## Fe5Ge3 (space group I4/mcm)
ML-r²SCAN results
remark: without LO-TO splitting
highest Γ-point phonon frequency: 320 cm-1

## Na3WO4F (space group Pnma)
ML-r2SCANh results
static εr: 5.38

## YNiSi (space group I41md)
ML-r²SCAN results
ρ(300 K): 45.5 micro-ohm cm

## Pb2HfZrO6 (space group Cm)
ML-r2SCAN, quasi-harmonic to first order results
r²SCAN orientation-averaged coefficient of linear thermal expansion at 300 K: 5.5 10⁻⁶/K

## Ba5Pr8Ni4O21 (space group I4/m)
ML-r²SCAN results
remark: without LO-TO splitting
highest Γ-point phonon frequency: 624 cm-1

## In2NiTe4 (space group P42/ncm), (100) surface, from the bulk band edges
ML-r2SCAN+U results
IP: 5.29 eV

## MgMn2S4 (space group I41/amd), vacancy on the S sublattice (VS)
ML-r2SCAN with HSE06 band edges results
remark: further charges may be stable
(+/0) defect level above the top of the valence band: 1.03 eV

## Hg solute in Ta at 600 K
ML-r²SCAN results
grain-boundary segregation free energy ΔG_seg: -0.50 eV